Properties predicted by machine learning for known or invented materials

Mg2Mn3In2F15 (No. 1); ML-r²SCAN+U (remark: without LO-TO splitting); highest optical phonon frequency at Γ 536 cm^-1
PbSi3O7 (R-3m); ML-HSE06 (remark: without LO-TO splitting); highest optical phonon frequency at Γ 1101 cm^-1
CaMnF5 (No. 15); ML-r²SCAN+U (remark: without LO-TO splitting); highest optical phonon frequency at Γ 628 cm^-1
CuMnSnO4 (No. 74); ML-r²SCAN (remark: without LO-TO splitting); highest optical phonon frequency at Γ 625 cm^-1
MgI2 (P-3m1); ML-r²SCAN+rVV10 (remark: without LO-TO splitting); highest optical phonon frequency at Γ 261 cm^-1
Ti7Tl12Bi8O33 (No. 199); ML-r²SCAN (remark: without LO-TO splitting); highest optical phonon frequency at Γ 817 cm^-1
Sc2SeS2 (C2/c); ML-r²SCAN+rVV10 (remark: without LO-TO splitting); highest optical phonon frequency at Γ 347 cm^-1
boron trisulfide (No. 2); ML-r²SCAN+rVV10 (remark: without LO-TO splitting); highest optical phonon frequency at Γ 1037 cm^-1
Y3Ga5O12 (Ia-3d); ML-r²SCAN (remark: without LO-TO splitting); highest optical phonon frequency at Γ 743 cm^-1
TlMnZrS3 (Cmcm); ML-r²SCAN (remark: without LO-TO splitting); highest optical phonon frequency at Γ 345 cm^-1
Cs3Mn4Fe2Se9 (No. 63); ML-r²SCAN (remark: without LO-TO splitting); highest optical phonon frequency at Γ 290 cm^-1
Ba4Ta6RePdAu (Pm-3); ML-r²SCAN (remark: without LO-TO splitting); highest optical phonon frequency at Γ 226 cm^-1